These calculated values have been blurred a little, so none is exact

Crystal, Symmetry, System, Method, Remark, Result
alpha-Al2O3, #167, C at the Al position paired with La at the Al position (CAl–LaAl), approximate DFT-HSE06, C_Al–La_Al(+3) may not be converged; the host may rearrange around C_Al–La_Al(+3), binding energy Eb for (C_Al-La_Al) (q = +3) formed from C_Al (q = +2) + La_Al (q = +1) (energy cost of separating the pair) 0.2 eV
monoclinic HfZrO4, #7, "N at the O position paired with W at the Hf position (NO–WHf), ordered mixed crystal", approximate DFT-HSE06, a level of N_O–W_Hf may be missing, binding energy Eb for (N_O-W_Hf) (q = +1) formed from N_O (q = -1) + W_Hf (q = +2) (energy cost of separating the pair) 1.57 eV
Si, -, substitutional C paired with interstitial Cu (C_Si–Cu_i), approximate DFT-HSE06, C_Si–Cu_i(0) is lower with its parts further apart, binding energy Eb for neutral pair from neutral constituents (energy cost of separating the pair) 0.39 eV
GaAs, -, Cu at the Ga position paired with Se at the As position (CuGa–SeAs), approximate DFT-HSE06, -, binding energy Eb for Fermi energy at the conduction band edge (energy cost of separating the pair) 0.86 eV
4H-SiC, -, As at the Si position paired with Ge at the Si position (AsSi–GeSi), approximate DFT-HSE06, -, binding energy Eb for (As_Si-Ge_Si) (q = +1) formed from As_Si (q = +1) + Ge_Si (q = 0) (energy cost of separating the pair) -0.19 eV
ZnTe, -, zinc divacancy (VZn–VZn), approximate DFT-HSE06, the host may rearrange around v_Zn–v_Zn(0); v_Zn–v_Zn can rearrange into a lower defect, binding energy Eb for (Va_Zn-Va_Zn) (q = 0) formed from Va_Zn (q = 0) + Va_Zn (q = 0) (energy cost of separating the pair) 1.55 eV
α-quartz SiO2, #154, Al at the Si position paired with C at the O position (AlSi–CO), approximate DFT-HSE06, -, binding energy Eb for (Al_Si-C_O) (q = +1) formed from Al_Si (q = -1) + C_O (q = +2) (energy cost of separating the pair) 2.84 eV
wurtzite GaN, P63mc, Fe on Ga's site next to In on Ga's site, approximate DFT-HSE06, -, binding energy Eb for Fermi energy at the conduction band edge (energy cost of separating the pair) 0.1 eV
cubic Y2O3, -, F at the O position paired with Zr at the Y position (FO–ZrY), approximate DFT-HSE06, -, binding energy Eb for (F_O-Zr_Y) (q = -2) formed from F_O (q = -1) + Zr_Y (q = -1) (energy cost of separating the pair) 0.3 eV
zircon (ZrSiO4), -, F at the O position paired with N at the O position (FO–NO), approximate DFT-HSE06, -, binding energy Eb for (F_O-N_O) (q = +1) formed from F_O (q = +1) + N_O (q = 0) (energy cost of separating the pair) 0.43 eV
2H-MoS2, P63/mmc, Nb on Mo's site next to P on S's site, approximate DFT-HSE06, -, binding energy Eb for (Nb_Mo-P_S) (q = -1) formed from Nb_Mo (q = -1) + P_S (q = -1) + h⁺ (energy cost of separating the pair) 0.03 eV
monoclinic HfO2, #14, C at the O position paired with Nb at the Hf position (CO–NbHf), approximate DFT-HSE06, -, binding energy Eb for (C_O-Nb_Hf) (q = -3) formed from C_O (q = -2) + Nb_Hf (q = -1) (energy cost of separating the pair) -0.14 eV
monoclinic ZrO2, P21/c, Cl on O's site next to F on O's site, approximate DFT-HSE06, -, binding energy Eb for neutral pair from neutral constituents (energy cost of separating the pair) 0.25 eV
β-Si3N4, -, C at the N position paired with Hf at the Si position (CN–HfSi), approximate DFT-HSE06, -, binding energy Eb for neutral pair from neutral constituents (energy cost of separating the pair) -0.28 eV
beta-Ga2O3, C2/m, Cl on O's site next to Sn on Ga's site, approximate DFT-HSE06, -, binding energy Eb for Fermi energy at the conduction band edge (energy cost of separating the pair) -0.86 eV
c-BN, -, C at the B position paired with interstitial H (C_B–H_i), approximate DFT-HSE06, -, binding energy Eb for (C_B-H_i) (q = 0) formed from C_B (q = +1) + H_i (q = -1) (energy cost of separating the pair) 2.88 eV